Approximate values from a learned model for materials that may not exist:

| formula | symmetry | functional | imaginary part of the interband dielectric function at 5 eV |
|---|---|---|---|
| ThCuB4 | #65 | ML-DFT-r2SCAN | 9 |
| Ba2Ag2Bi | #71 | ML-r²SCAN+rVV10 | 5.2 |
| Ta3ZrN4 | #65 | ML-DFT-r2SCAN | 3.1 |
| Y2BiZr | P4/mmm | ML-DFT-r2SCAN | 9 |
| CaRh3 | #166 | ML-DFT-r2SCAN | 5.5 |
| Ag7Ir2Rh2S3 | #12 | ML-DFT-r2SCAN | 6.3 |
| Ti3TaRh2 | #123 | ML-DFT-r2SCAN | 12 |
| La5Rh6Al11 | #47 | ML-DFT-r2SCAN | 8.4 |
| Al2Ru2Cd2C | #12 | ML-DFT-r2SCAN | 9 |
| Ag4Y | #87 | ML-DFT-r2SCAN | 5.8 |
| Ru2Ir3Be | P4/mmm | ML-DFT-r2SCAN | 7.2 |
| Cu3MnS4 | P-43m | ML-DFT-r2SCAN | 3.3 |